These calculated values have been blurred a little, so none is exact

Compound, System, Theory, Remark, Binding energy (positive if they attract) (F_O(+1) + v_Y(0) → F_O–v_Y(+1)) [eV]
C-type Y2O3, substitutional fluorine on the oxygen sublattice next to the yttrium vacancy, approximate HSE06, the host may rearrange around F_O–v_Y(+1), 0.78